# Output of a DFT surrogate for real and hypothetical materials

amorphous Si58Al30Ti12 oxide
functional: ML-r2SCAN+rVV10
remark: a learned potential made the glass
formation energy: -3.0 eV/atom

AlAs0.3125P0.6875/Al0.6875Ga0.3125As on AlSb0.75P0.25(001)
functional: ML-HSE06 + SOC
remark: this method failed a lab check
hole barrier from the first layer into the second: -0.3 eV

SiPS (P-1), T/K = 300
functional: ML-r2SCAN+rVV10
isotopically pure lattice thermal conductivity: 16 W/(m K)

amorphous Hf78La22 oxynitride with 41% N
functional: ML-r2SCAN+rVV10
remark: a learned potential made the glass
formation energy: -2.9 eV/atom

La2Co4AlGe3 (P-4m2)
functional: ML-DFT (PBEsol)
bulk modulus: 124 GPa

Y₇Zr₈N₁₆ (R-3m)
functional: ML-DFT (r2SCAN)
bulk modulus: 203 GPa

Na₅Ag₃Se₄ (Pccm)
functional: ML-DFT (r2SCAN)
electronic permittivity by r2SCAN: 5.1

SrIr₉Ge₄ (I4/mcm)
functional: ML-DFT (r2SCAN)
phonon-limited resistivity at 300 K: 91 μΩ cm

SrMg₃GeN₄ (Cm)
functional: ML-r2SCANh
electronic permittivity: 4.9

AgPb₂PaS₅ (Cmc2₁)
functional: ML-hybrid DFT (HSE06)
estimated band gap: 1.9 eV

Cr/ZnO(000-1) contact
functional: ML-DFT (r2SCAN)
interface energy: -0.1 J/m²

TlCuO (I-4m2), Tl migration by the vacancy mechanism, charge: 2, path: the easiest
functional: ML-HSE06 on a learned potential's paths
migration barrier: 0.4 eV

amorphous Ge65Mo35 oxide
functional: ML-r2SCAN+rVV10
remark: a learned potential made the glass
Young's modulus: 40 GPa

Hf₄FeNiP₂ (Pm)
functional: ML-DFT (r2SCAN)
plasma frequency: 2.5 eV

α-In₂Se₃ monolayer (octahedral In down) contacted by Pb(111)
functional: ML-r2SCAN+rVV10
unrelaxed work of separation: 0.5 J/m²

Sr2TiPt3 (Cmmm), (100) surface
functional: ML-DFT (r2SCAN)
work function: 2.8 eV